Machine-learning estimates, not calculations

## 4H-SiC, complex of a N atom occupying a Si site and Pt substituting for C
ML-HSE06 results
energy released by the reaction N_Si(+1) + Pt_C(+1) → N_Si–Pt_C(+2): 1.63 eV

## α-Al2O3, C_Al-S_O complex
ML-estimated HSE06 results
remark: shallow levels aren't counted
transition level below conduction band (+1/0): 3.24 eV

## orthorhombic Si2N2O, nearest-neighbor pair of silicon substituting for oxygen and substitutional sulfur on the nitrogen sublattice
estimated HSE06 results
remark: shallow levels aren't counted
+1/0 level, VBM-referenced: 2.68 eV

## wurtzite GaN, complex of a native Ga interstitial and vanadium at an interstitial site
surrogate HSE06 hybrid DFT results
complex binding energy (positive if bound) for Gaᵢ³⁺ + vanadiumᵢ²⁺ -> (Gaᵢ–vanadiumᵢ)⁵⁺: -1.67 eV

## wurtzite ZnO, -2 state of vacancy-mediated Sr_Zn (V_Zn partner)
ML-r2SCAN results
migration enthalpy: 1.42 eV

## bixbyite Y2O3, W-on-Y substitution as a nearest neighbour of Mg occupying one Y site
surrogate HSE06 results
remark: shallow levels aren't counted
(0/-1) level measured from the valence band maximum: 4.71 eV

## alpha-quartz SiO2 (P3221), vacant O site next to interstitial H
ML-estimated HSE06 results
binding energy (attraction positive) for v_O(0) + H_i(0) → v_O–H_i(0): 1.08 eV

## ZrO2, interstitial C atoms, q = +2, monoclinic
ML-predicted r2SCAN results
rate-limiting migration barrier: 1.23 eV

## quartz-type GeO2, 1NN complex of Y occupying one Ge site with an interstitial Ni atom
ML-estimated HSE06 results
remark: shallow levels aren't counted
position of the +1/0 level above the VBM: 3.24 eV

## h-BN (P63/mmc), Br occupying one N site and substitutional Br on the N site side by side
estimated HSE06 results
remark: shallow levels aren't counted
+4/+2 level, VBM-referenced: 2.04 eV

## Hf0.5Zr0.5O2 in hafnia's polar orthorhombic form, with Hf and Zr in alternate (001) planes, Sr substituting for Hf adjacent to C substituting for O
estimated HSE06 results
remark: shallow levels aren't counted
(0/-1) level measured from the valence band maximum: 3.44 eV

## Cu2O (Pn-3m), Ti migration by the interstitial mechanism, cuprite, charge +3
ML-r2SCAN results
hopping barrier for long-range diffusion: 0.73 eV